Estimates for ideal, clean interfaces

| compound | theory | remark | work of separation W_sep [J m-2] |
|---|---|---|---|
| titanium disilicide (010) [Fddd] deposited on RbHoSe2(10-14) [R-3m] | surrogate r2SCAN+rVV10 | this method failed a lab check: work of separation | 0.7 |
| yttrium fluorosulfide (10-10) [P63/mmc] deposited on barium zirconate (100) [Pm-3m] | surrogate r2SCAN+rVV10 | - | 0.7 |
| P-3m1 Ta2C(0001) on Fd-3m LaRu2(111) | surrogate r2SCAN+rVV10 | - | 3.3 |
| Cmcm ScGe(010) on Cmcm Sr2Ta2O7(010) | surrogate r2SCAN+rVV10 | this method failed a lab check: work of separation | 1.5 |